Surrogate-model predictions

ML-predicted r2SCAN+rVV10 predicts that orthorhombic molybdenum diphosphide (111) deposited on hexagonal SrAgP(10-12) (remark: this method failed a lab check: work of separation) has an ideal work of separation of 1.54 J/m².
ML-predicted r2SCAN+rVV10 predicts that Heusler Co2MnGe(110) deposited on fcc thorium(110) has an ideal work of separation of 3.21 J/m².
ML-predicted r2SCAN+rVV10 gives B20 PdGa(110) deposited on tetragonal BaZrN2(001) (remark: this method failed a lab check: work of separation) an ideal work of separation of 1.52 J/m².
ML-predicted r2SCAN+rVV10 gives the calcium(001)/quartz-structured silica(0001) interface (remark: this method failed a lab check: a work of adhesion's change between two substrates) an ideal work of separation of 0.3 J/m².
ML-predicted r2SCAN+rVV10 predicts that C15 YPt2(110) deposited on hexagonal LaGa2(0001) has an ideal work of separation of 3.05 J/m².
ML-predicted r2SCAN+rVV10 predicts that rutile ruthenium dioxide (110) deposited on cubic indium antimonide (100) (remark: this method failed a lab check: work of separation) has an ideal work of separation of 1.85 J/m².
ML-predicted r2SCAN+rVV10 predicts that fcc palladium(111) deposited on cubic AuZn(100) has an ideal work of separation of 3.71 J/m².
ML-predicted r2SCAN+rVV10 predicts that cubic dysprosium dihydride (110) deposited on C15 YRh2(100) has an ideal work of separation of 2.61 J/m².
ML-predicted r2SCAN+rVV10 gives tetragonal lead titanate (210) deposited on rhombohedral RbNdS2(10-14) an ideal work of separation of 1.28 J/m².
ML-predicted r2SCAN+rVV10 predicts that Cmcm CaTi2O4(021) on Immm Nb3B4(001) has an ideal work of separation of 3.18 J/m².
ML-predicted r2SCAN+rVV10 gives CsCl-type LiTl(100) deposited on zircon-type terbium vanadate (110) (remark: this method failed a lab check: work of separation) an ideal work of separation of 1.45 J/m².
ML-predicted r2SCAN+rVV10 gives Fd-3m ScNi2(111) on P-3m1 Ba5Nb4O15(0001) (remark: this method failed a lab check: work of separation) an ideal work of separation of 2.45 J/m².
ML-predicted r2SCAN+rVV10 predicts that orthorhombic diniobium carbide (201) deposited on orthorhombic cobalt monoboride (001) has an ideal work of separation of 4.78 J/m².
ML-predicted r2SCAN+rVV10 gives rhombohedral PtTe(0001) deposited on rhombohedral RbLuO2(10-14) (remark: this method failed a lab check: work of separation) an ideal work of separation of 0.53 J/m².
ML-predicted r2SCAN+rVV10 predicts that cubic BaNbO3(110) deposited on matlockite-type lead fluorobromide (001) (remark: this method failed a lab check: work of separation) has an ideal work of separation of 0.47 J/m².
ML-predicted r2SCAN+rVV10 gives orthorhombic IrGe(011) deposited on hexagonal ZrNi3(10-10) an ideal work of separation of 3.53 J/m².
ML-predicted r2SCAN+rVV10 gives Cmcm Pd3S(110) on I-42d AgAlTe2(110) (remark: this method failed a lab check: work of separation) an ideal work of separation of 1.64 J/m².
ML-predicted r2SCAN+rVV10 predicts that tetragonal yttrium disilicide (103) deposited on orthorhombic K2PtS2(011) (remark: this method failed a lab check: work of separation) has an ideal work of separation of 0.4 J/m².
ML-predicted r2SCAN+rVV10 predicts that γ′-Cu3Al(001) deposited on orthorhombic TcP3(100) (remark: this method failed a lab check: work of separation) has an ideal work of separation of 2.19 J/m².
ML-predicted r2SCAN+rVV10 predicts that hexagonal titanium(0001) deposited on titanium dioxide (101) (I4_1/amd) (remark: this method failed a lab check: work of separation) has an ideal work of separation of 3.31 J/m².
ML-predicted r2SCAN+rVV10 gives bcc tungsten(110) deposited on tetragonal chromium dioxide (101) an ideal work of separation of 3.53 J/m².
ML-predicted r2SCAN+rVV10 gives cubic iridium(100) deposited on monoclinic lanthanum tantalate (001) (remark: this method failed a lab check: work of separation) an ideal work of separation of 1.07 J/m².
ML-predicted r2SCAN+rVV10 predicts that hcp osmium(10-11) deposited on tetragonal Ba4Sb2O(101) (remark: this method failed a lab check: work of separation) has an ideal work of separation of 1.85 J/m².
ML-predicted r2SCAN+rVV10 predicts that orthorhombic germanium selenide (001) deposited on cubic RuGe(100) has an ideal work of separation of 1.34 J/m².